1. Pd9Al2Sn (P4/mmm): ML-r2SCAN meta-GGA root-mean-square Fermi velocity 3.73 ×10⁵ m/s
2. ScRhCuZn (Cm): ML-r2SCAN meta-GGA root-mean-square Fermi velocity 5.22 ×10⁵ m/s
3. Zr3AuPd2 (P21/c): ML-r2SCAN meta-GGA root-mean-square Fermi velocity 2.41 ×10⁵ m/s
4. Ti6V2Mo (P-3): ML-r2SCAN meta-GGA root-mean-square Fermi velocity 1.65 ×10⁵ m/s
5. Mg2Au3 (Cmce): ML-r2SCAN meta-GGA root-mean-square Fermi velocity 10.5 ×10⁵ m/s
6. Zn4In6Co3Ni2 (P4mm): ML-r2SCAN meta-GGA root-mean-square Fermi velocity 4.43 ×10⁵ m/s
7. La2Ag3GaCd4 (P-4m2): ML-r2SCAN meta-GGA root-mean-square Fermi velocity 5.17 ×10⁵ m/s
8. Ca4SbFe2Se (P2/m): ML-r²SCAN+rVV10 root-mean-square Fermi velocity 2.51 ×10⁵ m/s